According to ML-r2SCAN meta-GGA, Y2RhAuGa4 (Amm2, no. 38) has a reflectance at 550 nm of 51.6 %.

At the ML-HSE06 hybrid DFT level, CsGaSiO4 (P21) shows a refractive index of 1.607.

At the ML-r2SCAN meta-GGA level, Y3TlO6 (Cmc21) shows a Frohlich coupling strength for holes of 4.5.

At the ML-r2SCAN meta-GGA level, Na4RhH6 (R-3c, no. 167) shows a first-moment Debye temperature of 1072 K.

According to ML-r2SCAN meta-GGA, CaV6Cu7 (C2/m, no. 12) has a magnitude of the spin polarization at the Fermi level of 0.3 %.

At the ML-r2SCAN meta-GGA level, La2ZrNi4Ge3 (R-3m, no. 166) shows a bare Drude plasma energy of 2.83 eV.

According to ML-r2SCAN with spin–orbit coupling, AlPbTaO6 (P-31c, no. 163) has a hole-band spin splitting of 0.00 meV.

According to ML-r2SCAN+rVV10 and r2SCAN, Sr5OSe4 (I4, no. 79) has a Frohlich coupling strength for holes of 3.00.